Estimates, from a fitted model

# ML-estimated bulk modulus B [GPa]; ML-estimated total thermal conductivity [W/(m K)]
ReNi₂ [P6₃/mmc, no. 194], 264, 41.7
DyNi₁₀Mo₂, 193, 18.9
Mg₃Co₃B₂O₁₀, 164, 5.4
Ti₀.₉₅In₀.₀₅N, 284, 32.1
Ba₀.₇₁Sr₀.₂₉Zr₀.₅Ti₀.₅O₃, 146, 2.85
LiTbMg₂Sb₁₂Ru₄, 87, 2.85
Sr₄Mg₇H₂₂, 44.7, 4.07
KEuCl₃, 23.8, 1.15
La₀.₆₉Y₀.₃₁Cu₂, 68, 20.8
Ti4AlSi3 [P63/mmc], 135, 15.5
Pr2FeAs2, 79, 1.92
Mn₀.₄Be₀.₆Fe₂O₄, 179, 6.6
In7S10, 61, 2.45
AlPb, 45.0, 24.0
Fe₀.₃₂TeGe₀.₆₈, 38.9, 1.43
FeSeI₃O₂, 16.6, 1.12